Surrogate-model predictions

At the ML-predicted r2SCAN+rVV10 level, the hexagonal Ti2AlC (0001)/AlB2-type YbSi2 (11-20) interface shows a work of separation of 3.25 J/m².
According to ML-predicted r2SCAN+rVV10, the tetragonal V3B2 (201)/cubic ScPd3 (100) interface has a work of separation of 3.89 J/m².
According to ML-predicted r2SCAN+rVV10, the hexagonal Dy (10-11)/TaN (11-20) [P-62m] interface has a work of separation of 3.65 J/m².
According to ML-predicted r2SCAN+rVV10, the cubic Ba3SnO (110)/bcc Li (110) interface has a work of separation of 0.6 J/m².
According to ML-predicted r2SCAN+rVV10, Tl(0001) on CaTiO3(001) (orthorhombic perovskite structure) (remark: this method failed a lab check: a work of adhesion's change between two substrates) has a work of separation of 0.45 J/m².
According to ML-predicted r2SCAN+rVV10, F-43m ScPdSb(110) on P21/c As2Se3(010) has a work of separation of 0.99 J/m².
At the ML-predicted r2SCAN+rVV10 level, the tetragonal LaCuOSe (102)/cubic CsPbBr3 (100) interface shows a work of separation of 0.72 J/m².
At the ML-predicted r2SCAN+rVV10 level, the rhombohedral PdCoO2 (0001)/hexagonal K3P (10-10) interface (remark: this method failed a lab check: work of separation) shows a work of separation of 1.96 J/m².
According to ML-predicted r2SCAN+rVV10, Fd-3m LiZn(100) on Pm-3m FeRh(100) has a work of separation of 3.37 J/m².
According to ML-predicted r2SCAN+rVV10, the hexagonal Dy (10-11)/orthorhombic Zr3AlN (001) interface has a work of separation of 2.6 J/m².
According to ML-predicted r2SCAN+rVV10, the fcc Au (110)/orthorhombic Pd3Te2 (010) interface has a work of separation of 2.04 J/m².
At the ML-predicted r2SCAN+rVV10 level, the fluorite-type PtIn2 (110)/hexagonal VP (10-10) interface shows a work of separation of 1.76 J/m².
At the ML-predicted r2SCAN+rVV10 level, the hexagonal Ti2AlC (0001)/hexagonal MgB2 (0001) interface shows a work of separation of 8.27 J/m².
According to ML-predicted r2SCAN+rVV10, the NiAs-type RhTe (10-10)/orthorhombic Fe3Al2Si4 (010) interface has a work of separation of 2.51 J/m².
At the ML-predicted r2SCAN+rVV10 level, the cubic ZrIr3 (100)/hexagonal Zn (0001) interface shows a work of separation of 3.85 J/m².
At the ML-predicted r2SCAN+rVV10 level, the bcc Na (111)/cubic CoGa (111) interface shows a work of separation of 1.5 J/m².
At the ML-predicted r2SCAN+rVV10 level, P63mc MoN(11-20) on Fddd Ag2SO4(001) (remark: this method failed a lab check: work of separation) shows a work of separation of 1.87 J/m².
According to ML-predicted r2SCAN+rVV10, the hexagonal SrP (10-10)/PbFCl-type LaSF (001) interface has a work of separation of 0.92 J/m².
According to ML-predicted r2SCAN+rVV10, P63/mmc La(0001) on P63/mmc ScAl3C3(0001) (remark: this method failed a lab check: work of separation) has a work of separation of 2.52 J/m².
According to ML-predicted r2SCAN+rVV10, the B2 VTc (111)/orthorhombic Cu3Sn (021) interface has a work of separation of 3.74 J/m².
According to ML-predicted r2SCAN+rVV10, the hexagonal HfB2 (10-11)/hexagonal Ru (10-10) interface has a work of separation of 4.69 J/m².
At the ML-predicted r2SCAN+rVV10 level, I41md NbP(001) on Pnma PtSi(011) shows a work of separation of 3.57 J/m².
According to ML-predicted r2SCAN+rVV10, the rhombohedral RbLuS2 (0001)/cubic Na2S (111) interface has a work of separation of 0.54 J/m².
According to ML-predicted r2SCAN+rVV10, the hexagonal NiSb (10-10)/tetragonal PbClF (001) interface (remark: this method failed a lab check: work of separation) has a work of separation of 0.25 J/m².